Estimated by a model fitted to DFT

{"formula": "Zr(0001) on La-ended La2SiO5(010) (X1 oxyorthosilicate structure)", "xc": "estimated r²SCAN+rVV10", "remark": "this method failed a lab check: a work of adhesion's change between two substrates", "work of separation [J/m²]": 1.89}
{"formula": "cubic NbC(100)/orthorhombic CsS(011) interface", "xc": "estimated r²SCAN+rVV10", "remark": "this method failed a lab check: work of separation", "work of separation [J/m²]": 0.38}